These calculated values have been blurred a little, so none is exact.

For the work of separation for a film of Hf5Te4 (110) on lanthanum fluorosulfide (001) (remark: this method failed a lab check: work of separation), the approximate r²SCAN+rVV10 value is 0.85 J/m².
Going by approximate r²SCAN+rVV10, the work of separation for P21/m MoTe2(001) on I41/amd GdVO4(100) (remark: this method failed a lab check: work of separation) should be 0.66 J/m².
The table lists the approximate r²SCAN+rVV10 work of separation for Pm-3m Cu3Au(100) on Pbca ZnAs(100) (remark: this method failed a lab check: work of separation) as 2.04 J/m².
With approximate r²SCAN+rVV10, the work of separation for a film of diiridium phosphide (111) on strontium telluride (100) (remark: this method failed a lab check: work of separation) is about 1.32 J/m².
The predicted work of separation for a film of Cu2HgGeS4 (001) on rhombohedral lanthanum aluminate (01-12), using approximate r²SCAN+rVV10, is about 1.35 J/m².
The short answer is that the approximate r²SCAN+rVV10 work of separation for Fm-3m SrTe(100) on R-3c AlF3(10-14) is 0.76 J/m².
Approximate r²SCAN+rVV10 | Cmc21 Gd3GaO6(110) on P42/nmc ZrO2(100) | work of separation | about 1.9 J/m²
